Estimated by a model fitted to DFT

* cubic RbF(100)/tetragonal LaSF(001): estimated r2SCAN+rVV10 ideal work of separation 0.31 J m⁻²
* cubic ThRh3(111)/cubic Co(111): estimated r2SCAN+rVV10 ideal work of separation 3.75 J m⁻²